{"formula": "Sc2NSe", "sg": "P63/mmc", "case": "(11-28) surface plane", "xc": "ML-r2SCAN", "workfunction [eV]": 3.24}